Estimates, from a fitted model

Columns: ML-estimated band gap energy [eV]; ML-estimated formation enthalpy [eV/at.]
TlCo3Ba2O8, 1.1 -1.79
LiSi2H3O6, 7.6 -2.29
Cs3NbTe2Se2 (Cmm2), 2.2 -1.15
Li2Hg0.25Cd0.75SiS4, 3.3 -1.10
DyFeTeO6, 2.2 -2.19
InBi7O12, 2.9 -1.30
Sb4CdAl4Se, 1.6 -0.37
Ge0.49Se0.51O, 3.2 -1.21
Pb0.82Sr0.18Te (Fm-3m), 0.59 -0.59
P3ScTe3, 0.78 -0.51
Ga0.6Sb1.4Te0.3, 0.50 -0.21
S2Pb, 1.1 -0.36
RbY(SO3)2 (Pnma), 5.9 -2.28
Li2Eu0.8Sr0.2GeS4, 2.5 -1.46
LiSb2.6As0.4PbS6, 1.6 -0.47
Sr3Cr2B4O12, 3.3 -2.91
La2PO2 (I4/mmm), 0.64 -3.03
HgI0.1Br0.9Cl, 3.3 -0.66
NaAs3H4O10, 4.9 -1.38
SnH5CIBr2N2, 2.1 -0.37
In0.4Ga0.7As0.6P0.3, 1.2 -0.38
ErAsSe3, 1.2 -1.08
Sr0.15Pb2.85MgNb2O9, 3.5 -2.33
RbLaGeO4, 5.5 -2.76